Estimates for ideal, clean interfaces

With ML-r2SCAN+rVV10, we obtain for Im-3m Nb(100) on P63/m Nb3S4(11-20) a work of separation of 2.66 J/m^2.

With ML-r2SCAN+rVV10, we obtain for V(110) on LaAlO₃(10−10) (remark: this method failed a lab check: a work of adhesion's change between two substrates) a work of separation of 2.01 J/m^2.

With ML-r2SCAN+rVV10, we obtain for the P4/mbm Mo₃B₂(100)/Im-3m Nb(110) interface a work of separation of 5.24 J/m^2.

Calculations on the P4₂/mnm SnO₂(100)/Fm-3m CdF₂(111) interface with ML-r2SCAN+rVV10 yield a work of separation of 1.63 J/m^2.